## orthorhombic Ba<sub>6</sub>Al<sub>2</sub>TeO<sub>12</sub> (space group Fmmm, orthorhombic)
ML-r2SCAN meta-GGA results
electronic part of the relative permittivity (ε<sub>el</sub>): 3.76

## orthorhombic barium nonahydridorhenate (space group Cmcm, orthorhombic)
ML-HSE06 hybrid DFT results
electronic part of the relative permittivity (ε<sub>el</sub>): 3.50

## tetragonal AgFeSiO<sub>4</sub> (space group I-4, tetragonal)
ML-HSE06 hybrid DFT results
electronic part of the relative permittivity (ε<sub>el</sub>): 3.33

## cubic ThEuRhH<sub>6</sub> (space group F-43m, cubic)
ML-HSE06, on the structure from r²SCAN results
ion-clamped dielectric constant from the HSE06 hybrid functional: 7.88

## VBSI2O10 (space group P21/m)
ML-r2SCAN meta-GGA results
electronic part of the relative permittivity (ε<sub>el</sub>): 4.03

## rhombohedral indium sulfoiodide (space group R3m, rhombohedral)
ML-HSE06+D3 results
electronic part of the relative permittivity (ε<sub>el</sub>): 5.80

## triclinic AgSnF<sub>6</sub> (space group P-1, triclinic)
ML-HSE06 hybrid DFT results
electronic part of the relative permittivity (ε<sub>el</sub>): 2.46

## BaRaNdNbO6 (space group P-1)
ML-HSE06 hybrid DFT results
electronic part of the relative permittivity (ε<sub>el</sub>): 4.29